Within ML-DFT (r2SCAN), the Li₆TiCu₂Sb₃(510) surface (space group Cmcm) is found to have a vacuum work function of 3.5 eV. the Sc₃ZrSb₄(010) surface (space group Cmmm) was studied in ML-DFT (r2SCAN), where its vacuum work function equals 4.0 eV. the CoAl₃(201) surface (space group P4₂/mnm) was studied in ML-DFT (r2SCAN), where its vacuum work function equals 4.3 eV. Within ML-DFT (r2SCAN), the (100) surface of PaOsSb3 (space group Pbcm) is found to have a vacuum work function of 4.4 eV. The (103) surface of ZrRh4In2 (space group Pnma) was studied in ML-DFT (r2SCAN), where its vacuum work function equals 4.3 eV. Within ML-DFT (r2SCAN), the Ba₅La₁₀In₂GaSb₁₂(213̄0) surface (space group P6₃/mmc) is found to have a vacuum work function of 3.3 eV. the SnGeSi₂(132) surface (space group Cmcm) was studied in ML-DFT (r2SCAN), where its vacuum work function equals 4.6 eV. Within ML-DFT (r2SCAN), the Ta₂ReCo₉(011̄5) surface (space group R3̄m) is found to have a vacuum work function of 4.7 eV.